Q: What does ML-r2SCAN+rVV10 give for Ba4TlGa3S6O4 (space group C2/m) (T = 300 K)?
A: The median group speed of heat-conducting phonon modes is 1.98 km/s.

Task: estimate the ML-DFT (r2SCAN) result for La2NiB2O7 (space group P4/mmm) (at 300 K).
Answer: median group speed of heat-conducting phonon modes 3.30 km/s

Q: What does ML-DFT (r2SCAN) give for Ca5Hf8Ti4NiO30 (space group C2/c) (T = 300 K)?
A: The median group speed of heat-conducting phonon modes is 2.83 km/s.

Q: What does ML-DFT (r2SCAN) give for La3Sc5HfO14 (space group P321) (T = 300 K)?
A: The median group speed of heat-conducting phonon modes is 2.85 km/s.

Task: estimate the ML-DFT (r2SCAN) result for Sr2Si2As3P (space group C2) (T = 300 K).
Answer: median group speed of heat-conducting phonon modes 2.10 km/s

Q: What does ML-r2SCAN+rVV10 give for CdGa4As4S (space group R3m) (T = 300 K)?
A: The median group speed of heat-conducting phonon modes is 2.28 km/s.

Task: estimate the ML-DFT (r2SCAN) result for AgCuBi2O4 (space group P-6m2) (T = 300 K).
Answer: median group speed of heat-conducting phonon modes 1.92 km/s

Task: estimate the ML-r2SCAN+U result for Y2CrVO8 (space group F222) (at 300 K).
Answer: median group speed of heat-conducting phonon modes 3.34 km/s

Task: estimate the ML-r2SCAN+rVV10 result for Ca4SrS5 (space group Immm) (T = 300 K).
Answer: median group speed of heat-conducting phonon modes 3.06 km/s

Task: estimate the ML-r2SCAN+rVV10 result for RbPrS2 (space group R-3m) (T = 300 K).
Answer: median group speed of heat-conducting phonon modes 2.08 km/s

Q: What does ML-DFT (r2SCAN) give for SrCo2(P2O7)2 (space group P-1) (T = 300 K)?
A: The median group speed of heat-conducting phonon modes is 2.69 km/s.

Q: What does ML-DFT (r2SCAN) give for LaOS (space group Cmce) (T = 300 K)?
A: The median group speed of heat-conducting phonon modes is 2.75 km/s.

Q: What does ML-r2SCAN+rVV10 give for NaSnAsSe5 (space group Pbam) (T = 300 K)?
A: The median group speed of heat-conducting phonon modes is 1.33 km/s.

Q: What does ML-r2SCAN+U give for CdFeIrO6 (space group P-31c) (at 300 K)?
A: The median group speed of heat-conducting phonon modes is 2.48 km/s.

Q: What does ML-DFT (r2SCAN) give for CuGeTeO6 (space group F-43m) (T = 300 K)?
A: The median group speed of heat-conducting phonon modes is 3.37 km/s.

Q: What does ML-r2SCAN+U give for Y2FeAsO7 (space group Imma) (T = 300 K)?
A: The median group speed of heat-conducting phonon modes is 3.84 km/s.